Estimates, from a fitted model

# ML-estimated elastic constant c33 [GPa]; ML-estimated formation enthalpy [eV/atom]; ML-estimated thermal conductivity k [W/(m K)]; ML-estimated Debye temperature Θ_D [kelvin]
Cu₀.₇₅Ni₀.₂₅O 160, -0.9, 6.2, 394
H₂SSb₄Te₆ 36, -0.11, 0.72, 164
NaCrSeO4 140, -1.8, 2.27, 423
La₂N₄O₃Ti₃ 230, -2.5, 3.35, 481
Pd₀.₉₉Ni₀.₀₁ 220, -0.01, 70, 276
AlSe 32, -1.0, 14.3, 243
Cu₁₀Sr₃ 90, -0.03, 57, 238
Be1.9Zn0.1GeO4 320, -2.6, 12.5, 713